strontium molybdenum oxide SrMo2O7 (P21, No. 4)
functional: ML-hybrid DFT (HSE06)
predicted band gap with spin-orbit coupling: 5.15 eV